Machine-learning estimates, not calculations

{"compound": "3C-SiC", "space_group": "F-43m", "system": "Ta(i) diffusion, charge state +2", "method": "ML-predicted DFT-r2SCAN", "migration barrier [eV]": 1.82}